Rough figures, taken from calculations and perturbed at random

With approximate hybrid DFT (HSE06), we obtain for Si on Hf's site next to W on Hf's site in monoclinic HfO2 (P21/c) a binding energy (positive if they attract) (Si_Hf(-1) + W_Hf(-1) → Si_Hf–W_Hf(-2)) of -0.53 eV.